Crystal  Symmetry  Case  Functional  Remark  Result
AlGaAs (37.5% Al)/In₀.₂₅Al₀.₇₅As₀.₂₅P₀.₇₅ heterostructure on GaAs(110)  -  -  ML-HSE06+SOC  -  estimated Eg(In₀.₂₅Al₀.₇₅As₀.₂₅P₀.₇₅) 2.10 eV
Ba₂MnO₇Si₂  P4̄2₁m  -  ML-r²SCAN  -  mean-field transition temperature TMF 18.5 K
Ba6Al2In10Ga2NiRh4  P-6m2  -  ML-r²SCAN  -  real part of the relative permittivity at 633 nm -3.4
Mg2NbPd9  Cm  -  ML-r²SCAN  -  plasma frequency along the direction where it is highest 3.51 eV
CrCuHg₂S₄  I4̄  -  ML-HSE06  -  mean atomic volume 22.0 Å³/atom
O₈SbSc₂Te  Cmmm  -  ML-r²SCAN  -  unscreened plasma energy (minimum over polarisation directions) 0.46 eV
NiAl(110) on ZnO(11−20) (wurtzite structure)  -  -  ML-r²SCAN+rVV10  this method failed a lab check  effective work of adhesion min(W_sep, 2γ_metal) 1.63 J m-2
CaMnO₆Sn₂  C2/c  300 K  ML-r²SCAN+U  -  median heat-carrier speed 2.88 km/s